# ML estimates for materials that may not exist (not calculations)

At the ML-r2SCAN meta-GGA level, CuIr4La2Si3 (P-4m2) shows a reflectance at a wavelength of 633 nm of 52.0 %.
According to ML-r2SCAN+rVV10, P2PtSi2 (C2/m) has a reflectance at a wavelength of 633 nm of 41.0 %.
At the ML-r2SCAN meta-GGA level, As3Ca2Ni6 (P-62m) shows a reflectance at a wavelength of 633 nm of 57.6 %.
At the ML-r2SCAN meta-GGA level, Co2IrPd10Pt6Rh5 (Cmmm) shows a reflectance at a wavelength of 633 nm of 76.1 %.
According to ML-r2SCAN meta-GGA, AuCr (C2/m) has a reflectance at a wavelength of 633 nm of 54.0 %.
At the ML-r2SCAN meta-GGA level, La2PRu (Amm2) shows a reflectance at a wavelength of 633 nm of 55.5 %.
At the ML-r2SCAN meta-GGA level, Al6GeN3Pt2Ti9 (Cmmm) shows a reflectance at a wavelength of 633 nm of 53.3 %.
At the ML-r2SCAN meta-GGA level, Ir3Li2S2 (R-3m) shows a reflectance at a wavelength of 633 nm of 52.3 %.
According to ML-r2SCAN meta-GGA, AlCoRu2 (P4/mmm) has a reflectance at a wavelength of 633 nm of 60.7 %.
According to ML-r2SCAN meta-GGA, Ag3V7 (C2/m) has a reflectance at a wavelength of 633 nm of 58.7 %.
According to ML-r2SCAN meta-GGA, CuFe4Pd3PtTi6Zr (I4/mmm) has a reflectance at a wavelength of 633 nm of 54.4 %.
According to ML-r2SCAN meta-GGA, Ag3As8Y (P3m1) has a reflectance at a wavelength of 633 nm of 45.3 %.
At the ML-r2SCAN+rVV10 level, SSe2Zr (I4/mmm) shows a reflectance at a wavelength of 633 nm of 50.0 %.
At the ML-r2SCAN meta-GGA level, Ca4Ir2Sn5 (P2/m) shows a reflectance at a wavelength of 633 nm of 60.2 %.
According to ML-r2SCAN meta-GGA, BaBe2La3 (P6/mmm) has a reflectance at a wavelength of 633 nm of 64.5 %.
According to ML-r2SCAN meta-GGA, Ag2GaPt (P4mm) has a reflectance at a wavelength of 633 nm of 70.2 %.
According to ML-r2SCAN meta-GGA, CuNi2Zn3 (P-1) has a reflectance at a wavelength of 633 nm of 60.0 %.
According to ML-r2SCAN meta-GGA, Co2Cr3Hf2Pt4 (I4/mmm) has a reflectance at a wavelength of 633 nm of 54.7 %.
According to ML-r2SCAN meta-GGA, GaPPd6Sr2 (R-3m) has a reflectance at a wavelength of 633 nm of 49.9 %.
At the ML-r2SCAN meta-GGA level, ScCu6Sn5 (Cmmm) shows a reflectance at a wavelength of 633 nm of 71.4 %.
According to ML-r2SCAN meta-GGA, Ag4NiZr (P4/mmm) has a reflectance at a wavelength of 633 nm of 60.8 %.
At the ML-r2SCAN meta-GGA level, Ag3InSi6Y2Zn (I4mm) shows a reflectance at a wavelength of 633 nm of 58.7 %.
According to ML-r2SCAN meta-GGA, Ge2Ni3Pt (P4mm) has a reflectance at a wavelength of 633 nm of 56.2 %.
At the ML-r2SCAN meta-GGA level, BiHfMgS4 (Imma) shows a reflectance at a wavelength of 633 nm of 19.5 %.
At the ML-r2SCAN meta-GGA level, BaGe2PdRu (I-4m2) shows a reflectance at a wavelength of 633 nm of 48.3 %.
At the ML-r2SCAN meta-GGA level, RhYZn11 (C2/m) shows a reflectance at a wavelength of 633 nm of 62.3 %.
At the ML-r2SCAN meta-GGA level, GaMo2NPtW (P6_3/mmc) shows a reflectance at a wavelength of 633 nm of 56.8 %.
At the ML-r2SCAN meta-GGA level, CMoO2Si2V (Cm) shows a reflectance at a wavelength of 633 nm of 43.9 %.
At the ML-r2SCAN meta-GGA level, C4STe5 (C2/m) shows a reflectance at a wavelength of 633 nm of 36.5 %.
At the ML-r2SCAN meta-GGA level, Co3Mn4Ni (I4/mmm) shows a reflectance at a wavelength of 633 nm of 44.0 %.
At the ML-r2SCAN+rVV10 level, Cu2Te5Zr2 (Cmcm) shows a reflectance at a wavelength of 633 nm of 42.8 %.
According to ML-r2SCAN meta-GGA, AlMgNi5SiY2 (P4/mbm) has a reflectance at a wavelength of 633 nm of 54.7 %.